Estimates for ideal, clean interfaces

We ran ML-predicted r2SCAN+rVV10 on a film of TaRu(101) (P4/mmm) on Mg2Ge(110) (Fm-3m) (remark: this method failed a lab check: work of separation) and found that its ideal work of separation is 3 J/m2.

When a film of Pd3B(001) (Pnma) on TiW(110) (Fd-3m) [bcc (110)] is calculated with ML-predicted r2SCAN+rVV10, the ideal work of separation is 4.38 J/m2.

We ran ML-predicted r2SCAN+rVV10 on Pa-3 CuS2(110) on C2/m Gd3BiO3(100) (remark: this method failed a lab check: work of separation) and found that its ideal work of separation is 1.87 J/m2.

We ran ML-predicted r2SCAN+rVV10 on a film of PtIn2(110) (Fm-3m) on Pd2Si(0001) (P-62m) and found that its ideal work of separation is 2.37 J/m2.

We ran ML-predicted r2SCAN+rVV10 on Ca(111) on top of B-terminated YB2(0001) (remark: this method has passed no lab check, and failed one on pairs that react) and found that its ideal work of separation is 3.76 J/m2.

We ran ML-predicted r2SCAN+rVV10 on a film of V3Sn(110) (Pm-3n) on NbN(100) (Fm-3m) and found that its ideal work of separation is 4.13 J/m2.

When a film of YAlO3(001) (Pnma) on BaAu2P4(001) (Fddd) is calculated with ML-predicted r2SCAN+rVV10, the ideal work of separation is 0.81 J/m2.

We ran ML-predicted r2SCAN+rVV10 on a film of Nb(110) (Im-3m) on Sr2TiO4(110) (I4/mmm) (remark: this method failed a lab check: work of separation) and found that its ideal work of separation is 1.7 J/m2.